| compound | symmetry | system | functional | remark | result |
|---|---|---|---|---|---|
| rhombohedral PdPt | R-3m | (02-21) facet | ML-r²SCAN | - | E_vac − EF 5.2 eV |
| rhombohedral Bi2Cd9CoCuV | R3 | - | ML-r²SCAN | - | plasma frequency 2.5 eV |
| monoclinic Cl2HgO2Pb2 | C2/m | - | ML-HSEsol | - | formation enthalpy -1.0 eV atom⁻¹ |
| LuZr2Sc3Se6 | P-6m2 | - | ML-r²SCAN+rVV10 | - | plasma frequency 2.1 eV |
| trigonal Ga3Ge5Si | P3m1 | (01-14) facet | ML-RPBE | - | C adsorption energy (RPBE) 3.2 eV |
| RuFeW2O8 | P-1 | - | ML-r²SCAN+U | - | mh* 6 m_0 |
| SrZrO3/Ba0.5Sr0.5HfO3 heterojunction, pseudomorphic on PbSnO3(001) | - | - | an ML model of a dielectric-dependent hybrid with spin–orbit coupling | this method failed a lab check | band offset CBM(Ba0.5Sr0.5HfO3) − CBM(SrZrO3) 0.1 eV |
| Ge6PdGaN2 | Fm-3m | (100) surface | ML-r²SCAN | - | r²SCAN adsorption energy of OH -0.7 eV |